Learned estimates of DFT results for materials that may not exist

- HfSiS–GeSe monolayer interface: ML-r2SCAN+rVV10 unrelaxed W_sep 0.36 J/m²
- RuAl (110)/4H-type SiC (11−20): ML-r2SCAN+rVV10 with HSE06 band edges n-type Schottky barrier height 1.63 eV
- rhombohedral Sr2PtThO6 (space group R-3): ML-r2SCAN shear elastic modulus 51 GPa
- amorphous lanthanum hafnium oxynitride (Hf/(La+Hf) = 0.42, N/(N+O) = 0.23): ML-r2SCAN with HSE06's shift (remark: a learned potential made the glass; this method failed a lab check) predicted Tauc band gap 3.58 eV
- Al2TeSe (space group P-6m2): ML-r2SCAN+rVV10 (remark: without LO-TO splitting) maximum zone-center phonon frequency (no LO-TO splitting) 447 cm-1
- trigonal Al2S3 (0001) (space group P-3m1), from the bulk band edges: ML-HSE06 valence band maximum below the vacuum level 7.28 eV
- SrMg3TiN4 (space group I41/a), V on Mg's site, in the growth that favours it most: ML-r2SCAN with HSE06 band edges (remark: further charges may be stable) defect formation enthalpy with the Fermi energy at midgap 0.34 eV
- orthorhombic La2Ga3Pd (space group Pmm2): ML-r2SCAN K0 73 GPa
- monoclinic AgSbS2 (space group C2/c), tellurium atom occupying an antimony lattice site, under the most favorable growth conditions for the defect: ML-r2SCAN with HSE06 band edges (remark: further charges may be stable) defect formation enthalpy with the Fermi energy at midgap 0.71 eV
- amorphous B95W5 oxide: ML-r2SCAN+rVV10 (remark: a learned potential made the glass) modulus of elasticity in tension 32.6 GPa
- triclinic Mg4ZrN4 (space group P-1): ML-r2SCAN effective hole mass 2.58 m_e
- amorphous Si0.68Al0.24Y0.08O1.84: ML-r2SCAN (remark: a learned potential made the glass) ΔEf -3.02 eV atom⁻¹
- tetragonal NaTiCoO4 (space group I-4), missing sodium atom: ML-HSE06 (remark: further charges may be stable) donor level (0/+) above Ev 0.47 eV
- monoclinic SiPO3 (space group P21/c), T = 300 K: ML-r2SCAN lattice thermal conductivity κ_pure of isotopically pure material 3.5 W/m-K
- amorphous Ho43Al29Ga28 oxide: ML-r2SCAN (remark: a learned potential made the glass) ΔEf -2.97 eV atom⁻¹
- orthorhombic AgZn4Pd2GaO8 (space group Pmmm), temperature: 300: ML-r2SCAN κL (avg., isotopically pure, 300 K, r2SCAN-BTE) 15.4 W/m-K
- hexagonal Y3Zr3Rh9Si2 (space group P-62m): ML-r2SCAN formation enthalpy -1.01 eV atom⁻¹
- RhIr3S6 (space group R3), temperature: 300: ML-r2SCAN κL (avg., isotopically pure, 300 K, r2SCAN-BTE) 25.4 W/m-K
- monolayer α-In2Se3 (tetrahedral In down) on Ag(100): ML-r2SCAN+rVV10 with HSE06 band edges (remark: this method failed a lab check) n-type Schottky barrier height 0.12 eV
- amorphous Te0.6Ga0.24S0.16: an ML model of a learned potential mass density ρm 5.07 g/cm3
- Ag (space group P63/mmc), dilute In solute: ML-r2SCAN enthalpy of solution from the pure element -0.25 eV
- monoclinic C13H13NO2S (space group P21): ML-HSE06 predicted band gap 4.33 eV
- Li2PrCu3Te3Se (space group Pmmm): ML-r2SCAN (remark: without LO-TO splitting) maximum zone-center phonon frequency (no LO-TO splitting) 329 cm-1
- film of NbTa on a-HfO2: ML-r2SCAN (remark: a learned potential made the glass) rigid work of separation 3.24 J/m²
- AgInSe2 (space group I-42d): ML-r2SCAN optical permittivity ε_opt 8.5
- PtCoO2 (11-20) on top of Ca3SiO (001): ML-r2SCAN+rVV10 with HSE06 band edges (remark: this method failed a lab check) n-type Schottky barrier height 0.86 eV
- orthorhombic Ca4MgSi2N6 (space group Fddd), carbon atom occupying a nitrogen lattice site: ML-HSE06 (remark: further charges may be stable) acceptor level (−/0) above Ev 1.22 eV
- In4As3P (space group Pmm2), O on As's site: ML-r2SCAN+rVV10 with HSE06 band edges (remark: further charges may be stable) donor level (0/+) above Ev 0.63 eV
- film of Ir3Sb on a-Al2O3: ML-r2SCAN (remark: a learned potential made the glass) rigid work of separation 0.44 J/m²
- trigonal Ba2Ge2Cd (space group P-3): ML-r2SCAN plasma frequency ωp 1.31 eV
- orthorhombic Sr6Li12ErMn2O12 (013) (space group Pmm2): ML-r2SCAN surface energy per unit area 0.73 J/m²
- RaBiO2I (space group Cmcm): ML-r2SCAN electron effective mass 0.69 m_e